Surrogate-model predictions

Ta₃B₂(111) (P4/mbm)/Th(100) (Fm3̄m)
functional: ML-estimated r2SCAN+rVV10
work of separation (WoS): 3.55 J/m2